formula, theory, remark, electron barrier height [eV]
ZnS(110) contacted by Be4B, ML-r2SCAN with HSE06 band edges, this method failed a lab check, 0.97